compound, space group, system, theory, remark, result
amorphous Zr57Ge43 oxide, -, -, ML-r2SCAN with HSE06's shift, a learned potential made the glass; this method failed a lab check, estimated optical band gap (Tauc) 5.2 eV
calcium palladium gallium germanide Ca2Pd4Ga3Ge, No. 115, "neutral gallium monovacancy (VGa), Ga-rich", ML-r²SCAN, -, defect formation energy 1.5 eV
"Ge–As–Se glass (19 at.% Ge, 26 at.% As and 55 at.% Se)", -, -, ML-r2SCAN+D3, a learned potential made the glass, formation energy -0.1 eV per atom
cubic TiN(100) with a rhombohedral GeTe(11-20) overlayer, -, -, ML-r2SCAN+rVV10, this method failed a lab check, work of separation 0.8 J/m^2
magnesium vanadium fluoride MgV2F12, No. 159, -, ML-r2SCAN+U, -, ΔEf -3.0 eV per atom
interface between TlSn and ZrO2, -, -, ML-r²SCAN, a learned potential made the glass; this method failed a lab check, EWF 4.1 eV
Al-In compound AlIn, No. 221, (110) facet, ML-r²SCAN, -, workfunction 4.1 eV
Rb2GeCl4, No. 62, (121) facet, ML-r2SCAN+rVV10, -, surface energy 0.2 J/m^2
Ba-Mg-Al compound Ba2MgAl7, No. 115, (110) facet, ML-r²SCAN, -, H adsorption energy (r2SCAN) -0.5 eV
La6Sc6MoWO24, No. 7, -, "ML-r2SCAN, quasi-harmonic to first order", -, average linear CTE at 300 K (r2SCAN) 8 ppm/K
La-In-Bi compound La12In3Bi, No. 123, -, ML-r²SCAN, -, plasma frequency ωp 3.1 eV
tantalum palladium selenide Ta2Pd3Se8, No. 55, vanadium on the tantalum site, ML-DD-RSH-CAM, further charges may be stable, (+1/0) defect level above the top of the valence band 0.0 eV
Th2RuCuAl4Ge2, P4mm, (101) surface, ML-r²SCAN, -, surface energy 1.5 J/m^2
C8H15AlN4O8P2, No. 2, -, ML-r2SCAN+rVV10, -, compression modulus 22 GPa
C20H14F2, No. 14, -, ML-r2SCAN+rVV10, -, compression modulus 12 GPa
Zr3P3S8Cl3O4, Cmcm, -, ML-r2SCAN+rVV10, -, hole effective mass 2.6 m₀
calcium zirconium oxide Ca2ZrO4, No. 55, niobium on the zirconium site (NbZr), ML-r2SCAN with HSE06 band edges, further charges may be stable, (0/-1) defect level above the top of the valence band 5.1 eV
silver nickel niobium oxide Ag3NiNbO5, No. 1, "(11-1) facet, from the bulk band edges", ML-HSE06, -, ionization potential (IP) 6.1 eV
ML PdSe2 supported on Nb2CS2, -, -, ML-r2SCAN+rVV10, -, Wad (unrelaxed) 0.3 J/m^2
Li8GeO6, No. 185, -, ML-PBEsol+U, without LO-TO splitting, highest-frequency Γ mode without LO–TO splitting 768 cm^-1
TaNb2W3, P4/mmm, "Nb and W on each other's sites, charge: 0", ML-r²SCAN, -, ΔE for site exchange of a nearby atom pair -0.1 eV
interface between ZnMg and SiO2, -, -, ML-r²SCAN, a learned potential made the glass, W_sep (unrelaxed) 0.9 J/m^2
strontium indium gallium oxide SrInGaO4, No. 62, -, ML-r²SCAN, -, modulus of rigidity 57 GPa
Pnma SrCO3(001) on R3m ZrCl2(0001), -, -, ML-r2SCAN+rVV10, this method failed a lab check, work of separation 0.3 J/m^2
amorphous Ge12Si3Se50Te35, -, -, ML-r2SCAN+rVV10, a learned potential made the glass, density (d) 4.7 g/cm^3
Ce3O2As3, No. 139, (112) facet, ML-r²SCAN, -, workfunction 3.6 eV
TaMoS4 in bilayer form, -, -, ML-r2SCAN+rVV10, this method failed a lab check, work of separation 0.38 J/m^2
Rb5Cl2F3, No. 12, "(110) facet, from the bulk band edges", ML-HSE06, -, ionization potential (IP) 6.7 eV
interface of In0.375Ga0.625As0.5Sb0.5 with InAs grown on In0.875Ga0.125As(001), -, -, ML-HSE06 + spin-orbit coupling, this method failed a lab check, conduction band offset (second layer relative to the first layer) -0.4 eV
amorphous As29Te71, -, -, an ML model of a learned potential, -, mass per unit volume 5.6 g/cm^3
CuZn(110) on ZnO(10−10) (wurtzite structure), -, -, ML-r2SCAN+rVV10 with HSE06 band edges, -, n-type barrier height 0.3 eV
SrPtO3, P63mc, "(10-12) surface, from the bulk band edges", ML-HSE06, -, ionization potential (IP) 6.5 eV